ML-r2SCAN meta-GGA gives ZrSnGe (space group Cmcm) an estimated E<sub>gap</sub> of 0.00 eV. ML-r2SCAN+rVV10 predicts that TaCN<sub>3</sub> (space group R-3) has an estimated E<sub>gap</sub> of 1.57 eV.